ML-r2SCAN+rVV10 gives MgAl$_2$Te$_4$ in No. 6 an electron effective mass of 0.32 m₀.
ML-r2SCAN gives NdTa$_7$O$_{19}$ in No. 46 an electron effective mass of 1.71 m₀.
ML-r2SCAN+rVV10 gives C$_6$H$_{16}$Cl$_2$N$_2$ in No. 14 an electron effective mass of 1.35 m₀.
ML-r2SCAN+rVV10 predicts that Sn15SiS32 in R-3m has an electron effective mass of 0.41 m₀.
ML-r2SCAN predicts that BaSr3Sn4O8 in P4/mcc has an electron effective mass of 0.50 m₀.
ML-r2SCAN gives CsAsO4 in I41md an electron effective mass of 1.88 m₀.
ML-r2SCAN gives Na$_3$Li$_3$GeP$_3$SeO$_9$ in No. 14 an electron effective mass of 4.0 m₀.
ML-r2SCAN gives Rb$_3$InSbAsO$_8$ in No. 164 an electron effective mass of 0.34 m₀.
ML-r2SCAN+rVV10 predicts that C$_{12}$H$_{14}$I$_2$N$_2$Be in No. 15 has an electron effective mass of 4.8 m₀.
ML-r2SCAN+rVV10 gives rhombohedral K3CeBi3S8 in R-3m an electron effective mass of 31 m₀.
ML-r2SCAN+rVV10 gives Rb2HfCl2F4 in I4/mmm an electron effective mass of 3.9 m₀.
ML-r2SCAN+rVV10 predicts that BiAlSeCl$_4$ in No. 82 has an electron effective mass of 2.8 m₀.
ML-r2SCAN predicts that Sc3ZnPI2Cl6 in P-1 has an electron effective mass of 2.65 m₀.
ML-r2SCAN+rVV10 predicts that K$_2$ZrBr$_4$F$_2$ in No. 12 has an electron effective mass of 2.14 m₀.
ML-r2SCAN predicts that Na$_8$Zr$_4$Te$_3$Se$_8$S in No. 15 has an electron effective mass of 1.11 m₀.
ML-r2SCAN+U predicts that Ni$_2$ZrSnO$_6$ in No. 146 has an electron effective mass of 0.51 m₀.
ML-r2SCAN predicts that Cd2Ga2O5 in I4/mmm has an electron effective mass of 0.212 m₀.
ML-r2SCAN predicts that FrKSnO$_3$ in No. 15 has an electron effective mass of 0.38 m₀.
ML-r2SCAN+rVV10 gives C$_{14}$H$_{15}$BrO$_4$S in No. 2 an electron effective mass of 7.8 m₀.
ML-r2SCAN gives CsPaWO$_6$ in No. 74 an electron effective mass of 1.32 m₀.
ML-r2SCAN+rVV10 predicts that Al$_2$AsPSe$_8$ in No. 2 has an electron effective mass of 1.07 m₀.
ML-r2SCAN gives BaTb$_2$Se$_4$ in No. 62 an electron effective mass of 0.48 m₀.
ML-r2SCAN+rVV10 predicts that CsPuCl6 in R-3m has an electron effective mass of 10.4 m₀.
ML-r2SCAN+U gives Mg30NiAlO32 in P4/mmm an electron effective mass of 0.87 m₀.